# Neural-network predictions for real and hypothetical materials

Calculations on Li on the Ca site in CaBeZnMoO<sub>6</sub> (C2, No. 5) (under the most favorable growth conditions for the defect) with ML-r2SCAN with HSE06 band edges (remark: further charges may be stable) yield a midgap formation energy of 1.26 eV.